Output of a DFT surrogate for real and hypothetical materials

| compound | symmetry | case | method | result |
|---|---|---|---|---|
| Sc4Ni3Ge8 | Pmm2 | - | ML-r²SCAN | ρ_calc 6.26 g/cc |
| Zr6TiAl5 | Immm | - | ML-r²SCAN | DOS at EF 0.713 per eV per atom |
| BiTeBr | Pnma | - | ML-r2SCAN+rVV10 | maximum phonon gap width Δω_max 6 cm-1 |
| MnCrO3 | P-1 | - | ML-r2SCAN+U | highest LO phonon frequency at Γ 710 cm-1 |
| Nb3NiB2 | Fmm2 | - | ML-r²SCAN | solar absorptance of an opaque sample 41.6 % |
| MgNi2Sb2 | C2/m | - | ML-r²SCAN | ε2 at 3 eV excluding the intraband (Drude) term 12.2 |
| La2Ru2B2C | C2/m | - | ML-r²SCAN | net magnetic moment μ 0.000 μB per atom |
| WSb2O6 | R-3 | absolute temperature 300 K | ML-r2SCAN+U | median phonon group velocity (heat-carrying modes) 2.23 km/s |
| V2W6Cr | Fmmm | - | ML-r²SCAN | min. plasma freq. 6.24 eV |
| RuGe | P21/c | - | ML-r²SCAN | solar absorptance of an opaque sample 50.0 % |
| Ge21H23NO5S | P1 | - | ML-r2SCAN+rVV10 | atomic volume 15.2 Å^3/atom |
| C14H10ClBaN2O3S | P-1 | - | ML-r2SCAN+rVV10 shifted to the HSE06 gap | Δn(λ → ∞) 0.42 |